1. tetragonal La₃In₂Sb₂Pt₁₁N₃ (space group I4/m): ML-r2SCAN meta-GGA shear elastic modulus 41.0 GPa
2. cubic Sc₂ZnPd (space group Fm3̄m): ML-r2SCAN meta-GGA shear elastic modulus 43.2 GPa
3. tetragonal Ba₂Pd₂OSe₂F₂ (space group I4/mmm): ML-r2SCAN meta-GGA shear elastic modulus 27.6 GPa
4. monoclinic BaAsP₁₄Se₂₃ (space group P2₁/c): ML-r2SCAN+D4 shear elastic modulus 9.1 GPa